Task: estimate the ML-r2SCAN meta-GGA result for Y7Sc6AlZn2Cu in R-3m.
Answer: interband part of Im ε(ω) at a photon energy of 3 eV 10.3

Q: What does ML-r2SCAN meta-GGA give for Hf5Ti10N9O6 in P2_1/c, No. 14?
A: The interband part of Im ε(ω) at a photon energy of 3 eV is 5.83.

Task: estimate the ML-r2SCAN meta-GGA result for Ti4AgAl5 in P4/mmm, No. 123.
Answer: interband part of Im ε(ω) at a photon energy of 3 eV 13.5

Task: estimate the ML-r2SCAN meta-GGA result for MgScIrPtRh2Au2 in I4/mmm, No. 139.
Answer: interband part of Im ε(ω) at a photon energy of 3 eV 15.2

Q: What does ML-r2SCAN meta-GGA give for La2Pd4Ga3As in P-4m2?
A: The interband part of Im ε(ω) at a photon energy of 3 eV is 7.60.

Q: What does ML-r2SCAN meta-GGA give for Ca2Rh4IrB4 in Fmmm, No. 69?
A: The interband part of Im ε(ω) at a photon energy of 3 eV is 11.0.

Q: What does ML-r2SCAN meta-GGA give for AuTiPt6 in P4/mmm, No. 123?
A: The interband part of Im ε(ω) at a photon energy of 3 eV is 18.1.

Task: estimate the ML-r2SCAN meta-GGA result for CaScMg6 in R-3m, No. 166.
Answer: interband part of Im ε(ω) at a photon energy of 3 eV 9.2

Task: estimate the ML-r2SCAN meta-GGA result for Sc2AgNi2 in C2/m, No. 12.
Answer: interband part of Im ε(ω) at a photon energy of 3 eV 13.0

Q: What does ML-r2SCAN meta-GGA give for V12MoSi3 in Pmmm, No. 47?
A: The interband part of Im ε(ω) at a photon energy of 3 eV is 20.8.

Task: estimate the ML-r2SCAN meta-GGA result for CaMgAu2Zn4 in Amm2, No. 38.
Answer: interband part of Im ε(ω) at a photon energy of 3 eV 9.3

Q: What does ML-r2SCAN meta-GGA give for Au8Zn2Ge3 in Cmmm, No. 65?
A: The interband part of Im ε(ω) at a photon energy of 3 eV is 8.5.